Calculated results with some random noise added

We ran approximate HSE06 hybrid DFT on interstitial W (Wᵢ) diffusion in polar orthorhombic HfO₂ (Pca2₁) (6+ charge state) and found that its migration energy along [0 0 1] is 2.96 eV.

We ran approximate HSE06 hybrid DFT on Ge migration by the interstitial mechanism in SiC (P63mc) (4H, charge +2) and found that its migration barrier in the (0 0 1) plane is 1.57 eV.

We ran approximate r2SCAN meta-GGA on interstitial C (Cᵢ) diffusion in orthorhombic YF₃ (Pnma) (2- charge state, unpaired electrons: 2) and found that its migration energy along [0 0 1] is 0.64 eV.

We ran approximate r2SCAN meta-GGA on interstitial Ga (Gaᵢ) diffusion in zinc-blende AlAs (F-43m) (1+ charge state) and found that its 3D migration barrier is 1.2 eV.